Machine-learning estimates, not calculations

Within estimated HSE06, a complex of a N substitutional on O and a Sn substitutional on Hf (NO–SnHf) in monoclinic hafnium(IV) oxide (remark: shallow levels aren't counted) is found to have a charge-state transition level (2+/−) referenced to the VBM of 1.74 eV.
Migration of the Ca$_{\mathrm{Si}}$–V$_{\mathrm{Si}}$ pair in 4H-carborundum (net charge 0) was studied in ML-estimated r²SCAN, where its migration barrier equals 5.16 eV.